# Output of a DFT surrogate (not simulated directly)

Calculations on triclinic HgV2(Sn2O7)2 [P-1] with ML-r2SCAN+U and HSE06 yield a high-frequency dielectric constant of 3.79.
With ML-DFT (r2SCAN), we obtain for orthorhombic AsVO2(SeO3)2 [Aem2] an effective hole mass of 3.15 m₀.